A fitted model's guesses for possibly hypothetical materials (not calculations)

Calculations on cubic YIr₂ (111)/monoclinic As₂Te₃ (100) with ML-r2SCAN+rVV10 (remark: this method failed a lab check) yield a work of separation of 2.68 J/m². Calculations on cubic Na₂Se (110)/rhombohedral Bi₂Se₃ (0001) with ML-r2SCAN+rVV10 (remark: this method failed a lab check) yield a work of separation of 0.30 J/m². With ML-r2SCAN+rVV10, we obtain for P4/mmm BaNb4O6(001) on P-3m1 SrMg2As2(10-11) (remark: this method failed a lab check) a work of separation of 1.02 J/m². With ML-r2SCAN+rVV10, we obtain for cubic HfW₂ (100)/TaN (101̄0) (P6̄m2) (remark: this method failed a lab check) a work of separation of 3.83 J/m².